# Output of a DFT surrogate (not first-principles results)

Calculations on Ba3Sr2Ca4Zn6O15 (space group P1) with ML-hybrid DFT (HSE06) yield an electronic part of the relative permittivity (ε_el) of 3.67.